crystal & method & unrelaxed work of separation W_sep [J m⁻²] \\
\hline
TaN(110)–monolayer HfSe2 interface & ML-r2SCAN+rVV10 & 1.58 \\
Td-MoTe2–monolayer WS2 interface & ML-r2SCAN+rVV10 & 0.26 \\
VS2–monolayer GaSe interface & ML-r2SCAN+rVV10 & 0.27 \\
TiN(110)–monolayer MoSSe (Se side down) interface & ML-r2SCAN+rVV10 & 1.11 \\
Hf(0001)–monolayer WS2 interface & ML-r2SCAN+rVV10 & 2.57 \\
NiTe2–monolayer ZrNCl interface & ML-r2SCAN+rVV10 & 0.22 \\
Y(0001)–monolayer SnSe interface & ML-r2SCAN+rVV10 & 3.91 \\
MoSi2(110)–monolayer InSe interface & ML-r2SCAN+rVV10 & 0.79 \\
TiSe2–monolayer PbI2 interface & ML-r2SCAN+rVV10 & 0.20 \\
HfSiS–monolayer MoSSe (Se side down) interface & ML-r2SCAN+rVV10 & 0.30 \\
Td-MoTe2–monolayer Sb2Te3 interface & ML-r2SCAN+rVV10 & 0.27 \\
Sn(100)–monolayer MoSi2N4 interface & ML-r2SCAN+rVV10 & 0.32 \\
Ag(100)–monolayer SnSe2 interface & ML-r2SCAN+rVV10 & 1.10 \\
Cu3Au(111)–monolayer WSe2 interface & ML-r2SCAN+rVV10 & 0.69 \\
Ti2CCl2–monolayer MoSSe (Se side down) interface & ML-r2SCAN+rVV10 & 0.29 \\
Nb(110)–monolayer MoTe2 interface & ML-r2SCAN+rVV10 & 1.54 \\
Nb2CS2–monolayer MoSSe (Se side down) interface & ML-r2SCAN+rVV10 & 0.36 \\
TaN(100)–monolayer MoSSe (S side down) interface & ML-r2SCAN+rVV10 & 1.75 \\
Ni(111)–monolayer BiOBr interface & ML-r2SCAN+rVV10 & 0.53 \\
Ga(010)–monolayer PdSe2 interface & ML-r2SCAN+rVV10 & 2.38 \\
monolayer SnS2 on Ru(10-10) & ML-r2SCAN+rVV10 & 7.22 \\
ZrTe2–monolayer PtTe2 interface & ML-r2SCAN+rVV10 & 0.26 \\
Pt(111)–monolayer h-BN interface & ML-r2SCAN+rVV10 & 0.49 \\
monolayer ZrNCl on Re(0001) & ML-r2SCAN+rVV10 & 0.45 \\
TiTe2–monolayer HfSe2 interface & ML-r2SCAN+rVV10 & 0.26 \\
RhTe2–monolayer WSi2N4 interface & ML-r2SCAN+rVV10 & 0.29 \\
Mo(110)–monolayer WSSe (S side down) interface & ML-r2SCAN+rVV10 & 1.61 \\
Cr(110)–monolayer WSi2N4 interface & ML-r2SCAN+rVV10 & 0.98 \\
Pd(100)–monolayer SnO interface & ML-r2SCAN+rVV10 & 2.52 \\
Au(110)–monolayer ZrSe2 interface & ML-r2SCAN+rVV10 & 0.82 \\
monolayer PdS2 on PtTe & ML-r2SCAN+rVV10 & 0.32 \\